Surrogate-model predictions

NbN (100) [Fm-3m]/Ti3SiC2 (10-12) [P6_3/mmc] interface | surrogate r2SCAN+rVV10 | work of separation (WoS) 3.18 J/m^2
Pbcn Mo2C(010) on I4/m Ti5Se4(100) | surrogate r2SCAN+rVV10 | work of separation (WoS) 2.24 J/m^2
BaNbO3 (100) [Pm-3m]/SrSe (100) [Fm-3m] interface | surrogate r2SCAN+rVV10 (remark: this method failed a lab check: work of separation) | work of separation (WoS) 0.76 J/m^2
Fm-3m Rh(111) on Pm-3m CsBr(110) | surrogate r2SCAN+rVV10 (remark: this method failed a lab check: work of separation) | work of separation (WoS) 0.67 J/m^2
BeS (100) [F-43m]/SiO2 (001) [P4_12_12] interface | surrogate r2SCAN+rVV10 | work of separation (WoS) 2.94 J/m^2
Ru (10-11) [P6_3/mmc]/Sr2Ge (100) [Pnma] interface | surrogate r2SCAN+rVV10 (remark: this method failed a lab check: work of separation) | work of separation (WoS) 1.93 J/m^2
Cmcm Zr3AlN(010) on I4/mcm Pt3Ge(211) | surrogate r2SCAN+rVV10 | work of separation (WoS) 5.3 J/m^2
SiTe2 (10-10) [P-3m1]/Nd2O3 (0001) [P-3m1] interface | surrogate r2SCAN+rVV10 (remark: this method failed a lab check: work of separation) | work of separation (WoS) 0.47 J/m^2
Be (0001) [P6_3/mmc]/Si (111) [Fd-3m] interface | surrogate r2SCAN+rVV10 (remark: this method failed a lab check: work of separation) | work of separation (WoS) 2.44 J/m^2
Pmc21 ScAlN2(010) [wurtzite (10-10)] on Fm-3m Rb2PtCl6(100) | surrogate r2SCAN+rVV10 | work of separation (WoS) 0.69 J/m^2
ZrW2 (100) [Fd-3m]/Si (100) [Fd-3m] interface | surrogate r2SCAN+rVV10 (remark: this method failed a lab check: work of separation) | work of separation (WoS) 4.57 J/m^2
SrTiO3 (100) [Pm-3m]/Si (110) [Fd-3m] interface | surrogate r2SCAN+rVV10 | work of separation (WoS) 1.48 J/m^2
Pd (001) coating on CdF2 (110) | surrogate r2SCAN+rVV10 (remark: this method failed a lab check: a work of adhesion's change between two substrates) | interfacial cleavage energy 1.19 J/m^2
Na (110) [Im-3m]/YZn (110) [Pm-3m] interface | surrogate r2SCAN+rVV10 | work of separation (WoS) 0.94 J/m^2
Sr2NBr (0001) [R-3m]/Sb2TeSe2 (0001) [R3m] interface | surrogate r2SCAN+rVV10 | work of separation (WoS) 0.21 J/m^2
SrGa4O7 (100) [C2/c]/MoS2 (0001) [P6_3/mmc] interface | surrogate r2SCAN+rVV10 | work of separation (WoS) 0.34 J/m^2